Estimated by a model fitted to DFT

ML-predicted HSE06 predicts that a single O interstitial adjacent to Lu occupying one Si site in α-quartz SiO2 (P3221) (remark: shallow levels aren't counted) has a position of the 0/-1 level above the VBM of 2.82 eV.